Q: What does ML-r2SCAN give for a crystalline MoPbN2/a-ZrO2 gate stack (remark: a learned potential made the glass; this method failed a lab check)?
A: The metal gate effective work function is 4.08 eV.